Task: estimate the ML-r²SCAN with HSE06 band edges result for the diamond (110)/Ni3Si interface (remark: this method failed a lab check).
Answer: n-SBH 4.37 eV

Q: What does ML-HSE06 + spin-orbit coupling give for the Si1−xGex (x = 0.6875)/Si0.59375Ge0.34375Sn0.0625 heterojunction, strained to Si0.59375Ge0.40625 (001) (remark: this method failed a lab check)?
A: The VBO (Si0.3125Ge0.6875 relative to Si0.59375Ge0.34375Sn0.0625) is 0.15 eV.

Task: estimate the ML-GW (G₀W₀@r²SCAN) result for CuInSnS4 (space group P-1, #2).
Answer: estimated band gap 1.13 eV

Q: What does ML-r²SCAN+rVV10 with HSE06 band edges give for a film of Hf5Te4 (100) (I4/m) on Th2N2Te (103) (I4/mmm) (remark: this method failed a lab check)?
A: The n-SBH is 0.72 eV.

Q: What does ML-r²SCAN with HSE06 band edges give for the ZnSe (110)/PtTe2 interface (remark: this method failed a lab check)?
A: The n-SBH is 1.29 eV.

Task: estimate the ML-r²SCAN+U result for Ag3Ru2As(SO4)6 (space group P1, #1).
Answer: shear modulus μ 21.7 GPa

Task: estimate the ML-r²SCAN+rVV10 result for a film of InSb (110) (F-43m) on Dy2O3 (110) (Ia-3) (remark: this method failed a lab check).
Answer: interfacial work of separation 0.48 J m⁻²

Task: estimate the ML-r2SCAN result for Ce4Nb3VN12 (space group Pmmm, #47).
Answer: enthalpy of formation -1.39 eV atom⁻¹